Surrogate-model predictions

Task: estimate the estimated r2SCAN+rVV10 result for orthorhombic ScGe2(010) grown on orthorhombic LaFeO3(100) (remark: this method failed a lab check: work of separation).
Answer: work of separation 1.88 J/m²

Task: estimate the estimated r2SCAN+rVV10 result for cubic LaSe(100) grown on trigonal CaMg2As2(10-11) (remark: this method failed a lab check: work of separation).
Answer: work of separation 0.88 J/m²

Q: What does estimated r2SCAN+rVV10 give for orthorhombic PtF4(100) grown on trigonal BaSb2O6(11-20)?
A: The work of separation is 1.45 J/m².

Q: What does estimated r2SCAN+rVV10 give for β-Mo2N(001) grown on bcc Mo(100)?
A: The work of separation is 4.36 J/m².

Task: estimate the estimated r2SCAN+rVV10 result for D03 Fe3Al(100) grown on cubic InP(110) (remark: this method failed a lab check: work of separation).
Answer: work of separation 2.48 J/m²

Q: What does estimated r2SCAN+rVV10 give for I4/mcm Ir3Si(001) on Pm-3m TmIn3(100)?
A: The work of separation is 3.83 J/m².

Task: estimate the estimated r2SCAN+rVV10 result for Fm-3m Co2FeAl(110) on Pm-3m ScPt3(110).
Answer: work of separation 4.57 J/m²

Task: estimate the estimated r2SCAN+rVV10 result for tetragonal SrNb4O6(001) grown on L10 NbIr(100).
Answer: work of separation 2.44 J/m²

Q: What does estimated r2SCAN+rVV10 give for CoAl(110) bonded to diamond-structured C(110) (remark: this method failed its lab check)?
A: The work of separation is 4.72 J/m².

Task: estimate the estimated r2SCAN+rVV10 result for rhombohedral Ni3S2(10-11) grown on cubic GaP(100) (remark: this method failed a lab check: work of separation).
Answer: work of separation 1.33 J/m²

Task: estimate the estimated r2SCAN+rVV10 result for hexagonal Cr2AlC(0001) grown on trigonal SrGeTeO6(0001) (remark: this method failed a lab check: work of separation).
Answer: work of separation 0.56 J/m²

Task: estimate the estimated r2SCAN+rVV10 result for P-6m2 NbN(10-10) on R-3m SrCN2(01-12) (remark: this method failed a lab check: work of separation).
Answer: work of separation 0.85 J/m²

Q: What does estimated r2SCAN+rVV10 give for P4/mmm MnPt(001) on Fm-3m Rh(110)?
A: The work of separation is 4.85 J/m².

Task: estimate the estimated r2SCAN+rVV10 result for cubic FeCo(110) grown on cubic Co2MnSi(110).
Answer: work of separation 5.16 J/m²

Q: What does estimated r2SCAN+rVV10 give for orthorhombic CaH2(100) grown on tetragonal HgCdTe2(100) [zincblende (110)]?
A: The work of separation is 0.65 J/m².

Q: What does estimated r2SCAN+rVV10 give for tetragonal WSi2(110) grown on trigonal CaMg2As2(10-11) (remark: this method failed a lab check: work of separation)?
A: The work of separation is 1.5 J/m².